Compound  Space group  Case  Method  Remark  (-1/0) level relative to the valence band maximum [eV]
ZnTe  P63mc  Co on Zn's site  ML-r²SCAN+rVV10 with HSE06 band edges  further charges may be stable  1.41
SiO2  P3221  Sn on Si's site  ML-PBE0  further charges may be stable  7.03
Al2TeS2  No. 109  antisite sulfur on the tellurium sublattice  ML-r²SCAN with HSE06 band edges  further charges may be stable  3.10
Ag3NbTe2S2  Cmm2  Ag on Nb's site  ML-r²SCAN+rVV10 with HSE06 band edges  further charges may be stable  0.67
hafnium pyrovanadate  No. 205  aluminum-for-hafnium substitution  ML-r²SCAN with HSE06 band edges  further charges may be stable  1.15
AuCl  I41/amd  N on Cl's site  ML-DD-RSH-CAM  further charges may be stable  1.71
half-Heusler BiNiDy  -  carbon-for-bismuth substitution  ML-r²SCAN with HSE06 band edges  further charges may be stable; 4f levels left out  0.01
ZnGeAs2  I-42d  C on As's site  ML-hybrid DFT (HSE06)  further charges may be stable  0.02
Sn2Ag3Ge3P6  No. 217  boron-for-phosphorus substitution  ML-r²SCAN with HSE06 band edges  further charges may be stable  0.03
MgSrSbF  No. 129  carbon-for-antimony substitution  ML-hybrid DFT (HSE06)  further charges may be stable  0.79
ScSiO3  No. 15  cobalt-for-oxygen substitution  ML-r²SCAN with HSE06 band edges  further charges may be stable  2.35
germanium monoxide  No. 29  gallium-for-germanium substitution  ML-hybrid DFT (HSE06)  further charges may be stable  0.90
Sc2Hf2O5Se2  I4/mmm  Cr on Hf's site  ML-r²SCAN with HSE06 band edges  further charges may be stable  0.74
AlGa3N4  No. 6  carbon-for-nitrogen substitution  ML-r²SCAN with HSE06 band edges  further charges may be stable  1.09
CsCeZnTe3  Cmcm  I on Te's site  ML-r²SCAN with HSE06 band edges  further charges may be stable  2.03
Ba2MnS3  Pnma  Ba vacancy  ML-r²SCAN+rVV10 with HSE06 band edges  further charges may be stable  0.61
GaZn3AgS5  No. 1  indium-for-gallium substitution  ML-r²SCAN with HSE06 band edges  further charges may be stable  2.96
Bi2Ra4O9  No. 2  radium interstitial  ML-r²SCAN with HSE06 band edges  further charges may be stable  1.92
ErAgS2  Pnma  Hf on Er's site  ML-hybrid DFT (HSE06)  further charges may be stable; 4f levels left out  2.65
Ag2In2Se3S  C2  Ca on In's site  ML-hybrid DFT (HSE06)  further charges may be stable  0.03
Ac2LaCs3S6  No. 12  hydrogen in an interstitial position  ML-hybrid DFT (HSE06)  further charges may be stable  2.31
K2LiAlP2  Ibam  P on Al's site  ML-r²SCAN with HSE06 band edges  further charges may be stable  2.06
SiSn3O8  P21  C on O's site  ML-hybrid DFT (HSE06)  further charges may be stable  2.85
NaYSiS4  P21  Y vacancy  ML-r²SCAN+rVV10 with HSE06 band edges  further charges may be stable  1.13